AgCuO [Pnma, orthorhombic] by ML-r²SCAN -> hole effective mass m_h* 1.27 m0